Estimated by a model fitted to DFT

compound	functional	remark	work of separation [J/m²]
Cmcm YGe3(010) on Pbca ZnSb(100)	surrogate r²SCAN+rVV10	this method failed a lab check: work of separation	1.4
film of Pd3S(111) (Cmcm) on V3B2(100) (P4/mbm)	surrogate r²SCAN+rVV10	-	4.6
film of Ni3Ge(110) (Pm-3m) on Al(111) (Fm-3m)	surrogate r²SCAN+rVV10	-	4.6
film of K(111) (Im-3m) on Pd(100) (Fm-3m)	surrogate r²SCAN+rVV10	-	1.5